Estimates, from a fitted model

# ML-estimated bulk modulus [GPa]; ML-estimated thermal conductivity [W/(m K)]
VO1.8S0.2 140 2.50
ClGeO 16.2 2.72
NbNCl 49.8 13.7
Zn2MnCa2As2O2 68 2.28
B5Rh4 261 29.7
TaN0.891As0.099 312 25.8
NiH6C5N2F7 18.0 2.19
Ce-Y-Cr compound CeY2Cr9 110 5.1
Mn2.43Fe0.47Ca0.12Al1.98Ge2.85Pb0.15O12 166 3.40
Zn0.7Hg0.3Te (F-43m) 46.4 1.58
Cs6Zn3Fe4O12 61 2.17
GaCsSiO4 46.7 2.44
Fe-Zn compound Fe0.85Zn0.15 138 36.5
PbH2O2 (No. 164) 20.3 2.55
YSi2HO6 91 3.26
Ta0.7Zr0.3 146 15.1
lead bismuth sulfide (Pb4Bi2S) 39.1 6.9
magnesium iron oxide (Mg1.55Fe1.45O4) 174 9.8
potassium nickel bromide (KNiBr3) (No. 194) 19.0 1.02
Cs2Te3Mo5O19 36.5 1.38
Co2.68SbSc0.32O6 179 3.70
As4H4NO6F 25.5 1.27
manganese chromium oxide (Mn2Cr2O7) 84 5.9
gallium cobalt oxide (Ga4Co2O) 136 5.4
Cu0.02Co0.98H2SO5 52 2.72
nickel hydride (Ni2H) 196 45.5
Eu2Te4S0.55O10.45 55 1.55
Ce-Sn compound CeSn2 (No. 141) 60 10.9
Al0.01Cu0.99O 120 6.9
Ca0.47Tb1.53CoO4 (Cmce) 153 2.26
thulium indium vanadium oxide (Tm2InVO7) 149 1.67
Nd-Au-Ag compound NdAu3Ag7 102 41.1